# Machine-learning estimates for real and hypothetical materials

compound  space group  system  functional  remark  result
Rb$_{2}$Au$_{2}$P$_{2}$Se$_{6}$  C2/m  (0 0 1) slab, from the bulk band edges  ML-HSE06 hybrid DFT  -  ionization potential 4.62 eV
barium calcium oxide BaCa$_{3}$O$_{4}$  Pm$\bar{3}$m  -  ML-r2SCAN meta-GGA  without LO-TO splitting  top optical phonon 407 cm⁻¹
AlP(110)/ScGa$_{3}$ interface  -  -  ML-r2SCAN with HSE06 band edges  this method failed a lab check  electron barrier 0.61 eV
ZnS  R3m  Li on Zn's site  ML-DD-RSH-CAM  further charges may be stable  transition level above valence band (+1/0) 0.41 eV